Machine-learning estimates, not calculations

Task: estimate the surrogate DFT (r2SCAN) result for Si-vacancy-assisted migration of Si-site In in nickel monosilicide (space group Pnma) (orthorhombic).
Answer: migration barrier 2 eV

Q: What does ML-predicted DFT (r2SCAN) give for migration of the Sn interstitial in yttrium oxyfluoride (space group R-3m) (rhombohedral, charge state +4)?
A: The migration barrier is 2.69 eV.